ML-DFT (r2SCAN) gives La4MgCu4Pd3Au4 (P1) a G-modulus of 24.7 GPa.
ML-r²SCAN+rVV10 with HSE06 band edges predicts that a La₄Ti₃O₁₂ (0001)/MgTe₂O₅ (010) junction has a valence band offset of La₄Ti₃O₁₂ with respect to MgTe₂O₅ of -0.88 eV.
ML-r²SCAN+rVV10 gives InAs (100) covered by LiBr (110) (remark: this method failed a lab check) an interface separation energy of 0.39 J/m2.
ML-DFT (r2SCAN) gives amorphous Si86Ti8Mg6 oxynitride with 39% N (remark: a learned potential made the glass) a form. energy of -2.12 eV atom⁻¹.
ML-DFT (r2SCAN) predicts that GeC (P42/mnm) has an ε_elec from r2SCAN of 7.24.
ML-DFT (r2SCAN) gives Y₅CSi₄ (I4/m) a G-modulus of 53 GPa.
ML-r²SCAN+rVV10 gives a (100)-oriented surface of Ba₃AlP₃ (Pnma) an IP of 2.67 eV.
ML-DFT (r2SCAN) predicts that an isolated Ti impurity in bcc W has an impurity solution energy relative to its pure element of -0.75 eV.
ML-r²SCAN and r²SCAN+rVV10 predicts that alpha-ZnC₂O₄·2H₂O has a high-frequency dielectric constant ε_∞ of 2.61.
ML-r²SCAN+rVV10 with HSE06 band edges gives a KO (010)/InP (110) junction a valence band offset of KO with respect to InP of 0.14 eV.
ML-DFT (PBEsol) gives a (001)-oriented surface of FeRu (P2₁/m) a surface energy σ of 2.98 J/m2.
ML-r²SCANh gives Ta₂CdAg₂SnTe₃S₄ (P1) a static relative permittivity of 14.1.